Crystal	Space group	Functional	n_∞
BiGa₂AlS₆	C2/c, monoclinic	ML-r2SCAN shifted to the HSE06 gap	2.51
KSbOBr4	C2/m	ML-r2SCAN+rVV10 shifted to the HSE06 gap	2.04
Sr₄SiI₄	C2/m, monoclinic	ML-r2SCAN+rVV10 shifted to the HSE06 gap	2.39
LaYO₂Br₂	P4mm, tetragonal	ML-r2SCAN shifted to the HSE06 gap+SOC	2.01